Calculated results with some random noise added

| Compound | System | Theory | Charge-state transition level (-2/0) under the CBM [eV] |
|---|---|---|---|
| sinoite (Si2N2O) | F_{O}–P_{Si} | approximate HSE | 1.47 |